At the ML model of a learned potential level, amorphous germanium-silicon-tellurium-selenium (43 at.% Ge, 5 at.% Si, 22 at.% Te and 30 at.% Se) shows a mass density ρm of 4.78 g/cm³.

At the ML model of a learned potential level, a-Si23.9Y10.3Al2.6O55.7N7.6 shows a mass density ρm of 3.26 g/cm³.

According to an ML model of a learned potential, amorphous gallium-arsenic-antimony-selenium (9 at.% Ga, 4 at.% As, 28 at.% Sb and 59 at.% Se) has a mass density ρm of 5.06 g/cm³.

According to an ML model of a learned potential, amorphous Si64Y36 oxynitride with 29% N has a mass density ρm of 3.66 g/cm³.

At the ML model of a learned potential level, amorphous As16Ga8Ge5Se65S6 shows a mass density ρm of 4.15 g/cm³.

According to an ML model of a learned potential, amorphous Y56Si35La9 oxynitride with 8% N has a mass density ρm of 4.52 g/cm³.

At the ML model of a learned potential level, amorphous Si63Al19Ti12Mg6 oxide shows a mass density ρm of 2.39 g/cm³.

At the ML model of a learned potential level, a-Y23.6Si12.2Al6.3O34.7N23.1 shows a mass density ρm of 4.36 g/cm³.

At the ML model of a learned potential level, a-Si24Sr11.2Mg6.2O45.1N13.5 shows a mass density ρm of 3.25 g/cm³.

According to an ML model of a learned potential, amorphous silicon-antimony-selenium-sulfur (5 at.% Si, 10 at.% Sb, 75 at.% Se and 10 at.% S) has a mass density ρm of 4.06 g/cm³.

According to an ML model of a learned potential, amorphous Ga10Sb6Se84 has a mass density ρm of 4.42 g/cm³.

At the ML model of a learned potential level, a-Ga26.1Ge15.3O36.3N22.3 shows a mass density ρm of 4.25 g/cm³.

At the ML model of a learned potential level, amorphous Ti63Se30Y7 oxynitride with 20% N shows a mass density ρm of 4.43 g/cm³.

According to an ML model of a learned potential, amorphous As23Ge16Se53Te8 has a mass density ρm of 4.25 g/cm³.

According to an ML model of a learned potential, amorphous gallium-antimony-tellurium (37 at.% Ga, 15 at.% Sb and 48 at.% Te) has a mass density ρm of 5.31 g/cm³.

At the ML model of a learned potential level, amorphous gallium-arsenic-tellurium-selenium (17 at.% Ga, 17 at.% As, 10 at.% Te and 56 at.% Se) shows a mass density ρm of 4.60 g/cm³.